Formula & Space group & Theory & Atomization energy per atom [eV/atom] \\
\hline
ZrSc$_{3}$Mn$_{8}$Ir$_{2}$O$_{2}$ & #14 & ML-r2SCAN meta-GGA & 5.0 \\
PbPaBr$_{6}$ & #148 & ML-r2SCAN+rVV10 & 3.8 \\
Na2BaCdAt6 & Pc & ML-r2SCAN meta-GGA & 2.5 \\
Ni$_{2}$Rh$_{3}$Ir & #123 & ML-r2SCAN meta-GGA & 5.4 \\
In2GaB6 & Pbam & ML-r2SCAN meta-GGA & 4.9 \\
CsIO$_{4}$ & #141 & ML-r2SCAN+rVV10 & 3.1 \\
AlSn$_{8}$Pd$_{12}$Au$_{3}$ & #164 & ML-r2SCAN meta-GGA & 4.2 \\
Hg$_{16}$Zn$_{15}$AuO$_{16}$S$_{16}$ & #1 & ML-r2SCAN meta-GGA & 2.7 \\
CaYbSi$_{4}$N$_{7}$ & #5 & ML-r2SCAN meta-GGA & 5.8 \\
WMg$_{2}$S$_{6}$ & #166 & ML-r2SCAN meta-GGA & 4.0 \\
Hf20Si12W & P2/m & ML-r2SCAN meta-GGA & 6.6 \\
RbAgMgS2 & Cmme & ML-r2SCAN+rVV10 & 3.6 \\
KHfON & #123 & ML-r2SCAN meta-GGA & 5.8 \\
Ge4SbSe5 & Immm & ML-r2SCAN+rVV10 & 3.3 \\
Li6Sb2O7 & P1 & ML-r2SCAN meta-GGA & 4.2 \\
Mg8SbAs7F40 & Pnna & ML-r2SCAN meta-GGA & 4.2 \\